ML-r2SCAN gives Tl$_3$Ta$_8$Tb$_9$O$_{24}$ in #5 a m$_h$* (∥ c) of 3.4 mₑ.
ML-r2SCAN predicts that Ag$_5$Y$_2$Mg in #55 has a smallest principal value of unscreened ħω_p of 3.74 eV.
ML-r2SCAN predicts that Ni12InPt3 in P4/mmm has a cell volume per atom of 12.1 Å³ per atom.
ML-r2SCAN predicts that SrPdAgAs2 in P4/nmm has a small-sphere absorption in water over the 700–1350 nm range of 7.39 μm²/μm³.